1. La4HgP4Se (space group R3m, #160), calcium on the lanthanum site: ML-r2SCAN with HSE06 band edges (remark: further charges may be stable) transition level above valence band (0/-1) 0.0 eV
2. Al2CdTe4 (space group I-4, #82), magnesium on the aluminum site: ML-DD-RSH-CAM (remark: further charges may be stable) transition level above valence band (0/-1) 0.3 eV
3. BiSbTe3 (space group P2/m, #10), phosphorus on the antimony site: ML-r2SCAN+rVV10 with HSE06 band edges (remark: further charges may be stable) transition level above valence band (0/-1) 0.5 eV
4. In2SrP2 (space group P6_3/mmc, #194), carbon on the phosphorus site: ML-r2SCAN+rVV10 with HSE06 band edges (remark: further charges may be stable) transition level above valence band (0/-1) 0.0 eV
5. Y4Si2Te7S3 (space group I4_1/amd, #141), zirconium on the yttrium site: ML-r2SCAN with HSE06 band edges (remark: further charges may be stable) transition level above valence band (0/-1) 1.4 eV
6. LaSrSbTe (space group R3m, #160), thulium on the lanthanum site: ML-r2SCAN+rVV10 with HSE06 band edges (remark: further charges may be stable; 4f levels left out) transition level above valence band (0/-1) 1.3 eV
7. WLiSbO6 (space group Pbcn, #60), lithium on the tungsten site: ML-r2SCAN with HSE06 band edges (remark: further charges may be stable) transition level above valence band (0/-1) 2.1 eV
8. TlNaRbSb (space group R3m, #160), antimony vacancy: ML-DD-RSH-CAM (remark: further charges may be stable) transition level above valence band (0/-1) 1.0 eV
9. Ga2SrSe4 (space group Fddd, #70), strontium on the gallium site: ML-r2SCAN+rVV10 with HSE06 band edges (remark: further charges may be stable) transition level above valence band (0/-1) 0.9 eV
10. BiCuTe2 (space group Ia-3, #206), copper vacancy: ML-hybrid DFT (HSE06) (remark: further charges may be stable) transition level above valence band (0/-1) 0.0 eV
11. YCuIn2O4 (space group P-6m2), interstitial O: ML-hybrid DFT (HSE06) (remark: further charges may be stable) transition level above valence band (0/-1) 1.0 eV
12. Cu3AgO2 (space group R-3m, #166), nitrogen on the oxygen site: ML-hybrid DFT (HSE06) (remark: further charges may be stable) transition level above valence band (0/-1) 0.7 eV